These calculated values have been blurred a little, so none is exact.

This section concerns a bilayer with BiClTe on top of GaS (remark: this method failed a lab check: barrier for holes), whose band offset VBM(bottom layer) − VBM(top layer) in approximate r2SCAN+rVV10 with HSE06 band edges is about -0.84 eV.
For a bilayer with WSi2N4 on top of W0.5Mo0.5Te2 (remark: this method failed a lab check: barrier for holes), the approximate r2SCAN+rVV10 with HSE06 band edges band offset VBM(bottom layer) − VBM(top layer) is 0.65 eV.
Approximate r2SCAN+rVV10 with HSE06 band edges predicts the band offset VBM(bottom layer) − VBM(top layer) for a bilayer with BiI3 on top of PtSeTe (remark: this method failed a lab check: barrier for holes) to be about 1.7 eV.
For a bilayer with W0.5Mo0.5Te2 on top of PtTe2 (remark: this method failed a lab check: barrier for holes), the band offset VBM(bottom layer) − VBM(top layer) expected from approximate r2SCAN+rVV10 with HSE06 band edges is 0.63 eV.
For the band offset VBM(bottom layer) − VBM(top layer) of a bilayer with CF on top of MgAl2Se4 (remark: this method failed a lab check: barrier for holes), approximate r2SCAN+rVV10 with HSE06 band edges yields 3.7 eV.
For a bilayer with SnSb2Te4 on top of Bi2Se3 (remark: unreliable, as it has next to no gap; this method failed a lab check: barrier for holes), the approximate r2SCAN+rVV10 with HSE06 band edges band offset VBM(bottom layer) − VBM(top layer) is about -0.7 eV.
